Estimates only: a machine-learned model predicted what each named method would give, and no value below is a calculation or measurement. Some random noise has been added.

In this work, the binding energy (neutral pair relative to its separate neutral parts, positive if bound) for a single Br atom replacing O directly beside Ge on the Hf sublattice in Hf0.5Zr0.5O2 in hafnia's polar orthorhombic form, with Hf and Zr in alternate (001) planes at the ML-HSE06 level is 1.92 eV.
With the ML-HSE06 functional, the binding energy (energy released when two neutral defects form a neutral pair) for the first-neighbour pair formed by one S atom in place of a host O atom and an interstitial Zn atom in crystalline InGaZnO4, with Ga and Zn ordered in rows works out to -0.5 eV.
What does ML-r2SCAN give for the interfacial work of separation (both surfaces relaxed, impurity retained by the one that binds it more strongly) of rock salt-type LiCl(001) covered first with N at an areal density of 12.3 nm^-2 and then with Cr(110) (remark: not checked against measurements)? 0.09 J/m2.
The ML-HSE06 value of the neutral-state binding energy for a defect pair in θ-Al2O3 with Pd substituting for Al next to Ba on the Al sublattice is 1.1 eV.
The ML-r2SCAN prediction for the energy of segregation (dopant at the optimal interface site minus dopant in the semiconductor) of the Ni interstitial at the Si(110) face beneath a layer of Os (remark: an idealized interface) is -1.42 eV.
Question: For the Mn interstitial bound to a dopant-vacancy complex of composition Be2V in Ge, what is the neutral-interstitial binding energy in ML-HSE06? Answer: 2.3 eV.
Within the ML-HSE06 approximation, the pair dissociation energy (energy needed to split the neutral pair into isolated neutral defects) for W occupying one Si site and substitutional Ge in adjacent positions in the Si (Fd-3m) lattice takes the value about 0.0 eV.
ML-HSE06 neutral-pair binding energy (positive when the pair is more stable than its separate neutral parts) for the Br-on-O substitution with one Nb atom in an interstitial position as its nearest neighbour in θ-Al2O3: about -1.1 eV.
Checked the ML-HSE06 defect-defect binding energy for the first-neighbour pair formed by C substituting for N and Na on the B sublattice in cubic BN (remark: all defects neutral) and got 0.7 eV.
Estimated defect-pair binding energy (all species neutral, positive for attraction) for Ba on the Zn sublattice next to Mo at a site normally held by Zn in wurtzite ZnO (ML-HSE06): 0.4 eV.
Based on ML-HSE06, the pairing energy (isolated neutral defects minus neutral pair, positive if bound) for As substituting for S immediately neighbouring the B_W substitutional defect in bulk 2H-WS2 is estimated at about 1.1 eV.
Method: ML-r2SCAN; property: interface segregation energy (lowest-energy interface site minus semiconductor bulk site); structure: Ni at an interstitial site where Yb (fcc) meets Si(111) (remark: an idealized interface); value: -2.0 eV.
ML-HSE06 predicts the binding energy (energy released when two neutral defects form a neutral pair) for an interstitial O atom and Au occupying one Si site side by side in silicon to be 0.9 eV.
What does ML-HSE06 give for the binding energy of a pair of adjacent defects in θ-Al2O3 comprising an interstitial Cr atom and the Sc interstitial (remark: all defects neutral)? 1.0 eV.
Next is an interface holding 2.7 atoms of H per square nanometre between Cr(110) and NbO(110) (niobium monoxide structure) (remark: not checked against measurements), where ML-r2SCAN puts the interfacial work of separation (both surfaces relaxed, impurity retained by the one that binds it more strongly) at 3.39 J/m2.
Checked the ML-r2SCAN dopant segregation energy (best interface site relative to the semiconductor interior, negative if the interface is preferred) for the O interstitial located at the Ge(001)/LaRu2 boundary (remark: an idealized interface) and got -2.8 eV.
[ML-r2SCAN] The bulk-to-interface segregation energy for N on the Si sublattice at the interface of Si(001) with an overlayer of Cu (remark: an idealized interface) is -1.5 eV.
The ML-HSE06 value of the binding energy (neutral pair relative to its separate neutral parts, positive if bound) for Mo at a site normally held by Si and Sn occupying one Si site side by side in Si is 0.82 eV.
